| Formula | Space group | Functional | Formation energy with spin-orbit coupling [eV/atom] |
|---|---|---|---|
| Sc4Mn4NbV3Rh4 | No. 121 | ML-r2SCAN | -0.40 |